Rough figures, taken from calculations and perturbed at random

Task: estimate the approximate r2SCAN result for Cu interstitial migration in diamond-cubic C in Fd-3m (q = +1) (remark: The lowest form's or the saddle's largest moves, in the smaller cell and then in HSE06, add up to over 0.8 Å, so HSE06's value is less sure).
Answer: migration barrier (in all three dimensions) 0.17 eV

Q: What does approximate HSE06 give for a defect pair of Ga-site Al and In-site Hf in InGaZnO4 in P2/m (compositionally ordered alloy)?
A: The binding energy (positive if they attract) (Fermi level at the conduction band's bottom) is -0.3 eV.

Q: What does approximate HSE06 give for a defect pair of a substitutional C atom and a substitutional In atom in diamond cubic Si in Fd-3m?
A: The binding energy (positive if they attract) (between neutral defects) is 0.44 eV.

Q: What does approximate HSE06 give for a defect pair of Ga-site Ca and Ga-site Si in monoclinic Ga2O3?
A: The transition level above valence band (+1/0) is 0.28 eV.

Q: What does approximate HSE06 give for a defect pair of O-site F and O-site N in ZrSiO4 in I4_1/amd (remark: F_O–N_O(+5) may not be converged; the host may rearrange around F_O–N_O(+5))?
A: The transition level above valence band (+5/+2) is 0.63 eV.

Task: estimate the approximate HSE06 result for Mg on Hf's site next to Mg on Hf's site in HfO2 in Pca21 (remark: the host may rearrange around Mg_Hf–Mg_Hf(0); the host may rearrange around Mg_Hf(0)).
Answer: binding energy (positive if they attract) (between neutral defects) 1.49 eV

Task: estimate the approximate HSE06 result for Be on B's site next to O on N's site in BN in F-43m.
Answer: binding energy (positive if they attract) (Fermi level at mid-gap) 1.65 eV

Q: What does approximate HSE06 give for a defect pair of Al-site Ga and O-site N in α-Al2O3 in R-3c?
A: The transition level above valence band (0/-1) is 2.5 eV.

Q: What does approximate HSE06 give for P interstitial migration in 3C-SiC in F-43m (q = +3) (remark: In r2SCAN a form with the displaced host atom further from the guest, or the host further rearranged, lies up to 0.5 eV below the lowest compact form)?
A: The migration barrier (in all three dimensions) is 1.7 eV.

Task: estimate the approximate HSE06 result for Zn interstitial migration in bixbyite Y2O3 in Ia-3 (q = +2).
Answer: migration barrier (in all three dimensions) 1.02 eV

Task: estimate the approximate HSE06 result for N on P's site next to interstitial H in zinc-blende InP in F-43m.
Answer: binding energy (positive if they attract) (N_P(0) + H_i(+1) → N_P–H_i(+1)) 1.66 eV

Q: What does approximate HSE06 give for a defect pair of N-site C and an O-on-N antisite defect in Si2N2O in Cmc2_1?
A: The binding energy (positive if they attract) (C_N(-1) + O_N(-1) → C_N–O_N(-2)) is -0.09 eV.